Machine-learning estimates, not calculations

{"compound": "C-type Sc2O3", "system": "Cl_{O}–La_{Sc} complex", "method": "surrogate HSE06", "remark": "shallow levels aren't counted", "(0/1−) CTL above the VBM [eV]": 5.24}
{"compound": "wurtzite GaN", "space_group": "P63mc", "system": "C on Ga's site next to interstitial Ga", "method": "ML-HSE06", "remark": "shallow levels aren't counted", "(2+/1+) CTL above the VBM [eV]": 2.48}
{"compound": "monoclinic HfO2", "space_group": "P21/c", "system": "Be_{Hf}–N_{O} complex", "method": "surrogate HSE06", "remark": "shallow levels aren't counted", "(3+/2+) CTL above the VBM [eV]": 1.48}
{"compound": "rutile SnO2", "system": "In_{Sn}–Co_{i} complex", "method": "ML-predicted HSE06", "remark": "shallow levels aren't counted", "(2+/1+) CTL above the VBM [eV]": 0.84}